Formula  Symmetry  Case  Functional  Remark  Result
Ba$_2$Eu$_4$Nb$_2$IrO$_{18}$  I4/mmm, No. 139  -  ML-DFT-r2SCAN  -  ΔE$_f$ -2.66 eV per atom
cubic RbCl(110) covered by TaN(10$\bar{1}$1) [P$\bar{6}$2m]  -  -  ML-r2SCAN+rVV10 with HSE06 band edges  this method failed a lab check  φ$_{Bn}$ 1.51 eV
BaPtSeO$_6$  P312, No. 149  F-for-O substitution (F$_{O}$)  ML-r2SCAN with HSE06 band edges  further charges may be stable  (0/+1) CTL above the VBM 1.80 eV
SiO$_2$(001) [I$\bar{4}$2d] covered by L12 NbRh$_3$(110)  -  -  ML-r2SCAN+rVV10 with HSE06 band edges  this method failed a lab check  φ$_{Bn}$ 3.32 eV
amorphous zinc yttrium gallium oxide (Zn$_{0.64}$Y$_{0.18}$Ga$_{0.18}$O$_{1.18}$)  -  -  ML-r2SCAN+rVV10  a learned potential made the glass  energy of formation -2.10 eV per atom
K2Li4Fe2P2O11  P4/mmm  -  ML-r2SCAN+U  without LO-TO splitting  highest-frequency Γ mode without LO–TO splitting 1091 cm-1
amorphous Zr-doped TiO$_2$ (23 cation % Zr)  -  -  ML-r2SCAN+rVV10  a learned potential made the glass  Young's modulus 128 GPa
Pu$_2$HfZrO$_8$  P6$_3$/mmc, No. 194  -  ML-DFT-r2SCAN  -  m$_h$* 5.8 mₑ
amorphous tantalum hafnium zirconium oxide (Ta$_{0.58}$Hf$_{0.25}$Zr$_{0.17}$O$_{2.29}$)  -  -  ML-r2SCAN with HSE06's shift  a learned potential made the glass; this method failed a lab check  estimated optical band gap (Tauc) 4.77 eV
ZnV$_5$O$_{12}$  P1, No. 1  -  ML-DFT-HSE06  -  estimated band gap 1.82 eV
Na$_3$CuCdMo$_3$O$_{12}$  P$\bar{1}$, No. 2  (121)-oriented surface  ML-DFT-r2SCAN  -  surface energy 0.42 J m-2
Ga4As3Sb  P-43m  Sb vacancy, in the growth that favours it most  ML-r2SCAN with HSE06 band edges  further charges may be stable  ΔH$_f$ (E$_F$ = E$_{VBM}$ + E$_g$/2) 2.50 eV
GdScO3  C2/c  -  ML-DFT-HSE06  -  static relative permittivity 21.5
V2CuSeO8  C222  -  ML-DD-r2SCANH with spin-orbit coupling  -  estimated band gap 3.28 eV
Sr$_6$InN$_5$  P6$_3$/mcm, No. 193  at 300 K  ML-DFT-r2SCAN  -  isotopically pure κ$_{ph}$ 2.84 W/mK
Mg$_2$Sc$_2$InGaNi$_4$  P4$_2$/mnm, No. 136  -  ML-DFT-r2SCAN  -  estimated band gap 0.00 eV